{"compound": "GeP2N", "space_group": "#20", "system": "(130) surface plane", "method": "ML-r2SCAN meta-GGA", "work function Φ [eV]": 5.01}